Surrogate-model predictions

With ML-r²SCAN+rVV10, we obtain for the rhombohedral RbSmO2 (0001)/trigonal CdAs2O6 (10-11) interface an interface separation energy of 0.72 J/m^2.

Calculations on the monoclinic HfZrO4 (001) [ferroelectric hafnia (100)]/orthorhombic Si2N2O (110) interface with ML-r²SCAN+rVV10 yield an interface separation energy of 2.78 J/m^2.

Calculations on the tetragonal AlGaAs2 (100) [zincblende (110)]/cubic InSb (110) interface with ML-r²SCAN+rVV10 yield an interface separation energy of 0.69 J/m^2.

With ML-r²SCAN+rVV10, we obtain for Pnnm InS(010) on Fm-3m Li3Sb(111) an interface separation energy of 0.93 J/m^2.

With ML-r²SCAN+rVV10, we obtain for the hexagonal NbSe2 (0001)/β′-TaRu (101) interface an interface separation energy of 2.34 J/m^2.

With ML-r²SCAN+rVV10, we obtain for the TiO2 (110) (P4_2/mnm)/layered LiNbO2 (0001) interface an interface separation energy of 1.12 J/m^2.

With ML-r²SCAN+rVV10, we obtain for Fm-3m NiSi2(111) on Pmmn Cu3Al(100) an interface separation energy of 2.48 J/m^2.

With ML-r²SCAN+rVV10, we obtain for the hexagonal Pt2B (0001)/hexagonal WB2 (10-12) interface an interface separation energy of 3.65 J/m^2.

With ML-r²SCAN+rVV10, we obtain for the cubic FeCo (110)/rhombohedral RbPrSe2 (10-14) interface (remark: this method failed a lab check: work of separation) an interface separation energy of 1.39 J/m^2.

Calculations on the SnO2 (101)/NiAl (110) interface with ML-r²SCAN+rVV10 (remark: this method failed a lab check: a work of adhesion's change between two substrates) yield a work of interfacial separation per unit area of 2.46 J/m^2.

With ML-r²SCAN+rVV10, we obtain for the cubic ZrRu (110)/cubic LaZn (111) interface an interface separation energy of 2.84 J/m^2.

Calculations on the bcc V (110)/rock-salt NaI (100) interface with ML-r²SCAN+rVV10 (remark: this method failed a lab check: work of separation) yield an interface separation energy of 0.56 J/m^2.

With ML-r²SCAN+rVV10, we obtain for the hexagonal La10Si8O3 (10-10)/tetragonal CuBSe2 (110) interface (remark: this method failed a lab check: work of separation) an interface separation energy of 1.12 J/m^2.

Calculations on the orthorhombic Ca3SiO (001)/cubic K2PdCl6 (110) interface with ML-r²SCAN+rVV10 yield an interface separation energy of 2.04 J/m^2.

With ML-r²SCAN+rVV10, we obtain for the cubic MgPd (110)/β-Mo2N (101) interface an interface separation energy of 3.26 J/m^2.

Calculations on the orthorhombic PtGeSe (010)/trigonal Te (10-10) interface with ML-r²SCAN+rVV10 yield an interface separation energy of 0.4 J/m^2.